| Formula | Space group | System | Theory | Remark | Result |
|---|---|---|---|---|---|
| PdO2 | Pbcn | interstitial O | ML-DFT-HSE06 | further charges may be stable | transition level above valence band (+1/0) 0.76 eV |
| P63/mmc Ti(0001) on Pnma GdScO3(110), fit 2 | - | - | ML-r2SCAN+rVV10 with HSE06 band edges | this method failed a lab check; 4f levels left out | electron barrier 1.87 eV |